formula, space group, case, functional, remark, result
CsSeCN, Pnma, interstitial H, ML-HSE, further charges may be stable, (0/-) charge transition level above the VBM 2.36 eV
SrCd2S3, Cc, "Sr vacancy, in the growth that favours it most", ML-r2SCAN+rVV10 with HSE06 band edges, further charges may be stable, formation energy with the Fermi level at midgap 1.75 eV
Hf4Ra4Se9O3, C2/m, -, ML-r2SCAN+rVV10, -, enthalpy of formation -2.36 eV atom⁻¹
MoTi, C2/m, -, ML-r²SCAN, -, shear modulus G 58 GPa
ZnY3Ge2Se10, C2/c, -, ML-r2SCAN+rVV10, -, bulk elastic modulus 39.2 GPa
NbB on AlGaAs2(001), -, -, ML-r²SCAN, -, areal energy density of the interface 1.64 J/m²
non-crystalline Zr0.47Fe0.2La0.17B0.16, -, -, ML-r²SCAN, a learned potential made the glass, energy of formation ΔEf 0.01 eV atom⁻¹
"β-(AlxGa1−x)2O3 (x = 0.25)/β-Al0.5In0.25Ga1.25O3 interface, strained to β-Al0.75Ga1.25O3 (001)", -, -, an ML model of a dielectric-dependent hybrid with spin–orbit coupling, this method failed a lab check, Ev(β-Al0.5Ga1.5O3) - Ev(β-Al0.5In0.25Ga1.25O3) -0.09 eV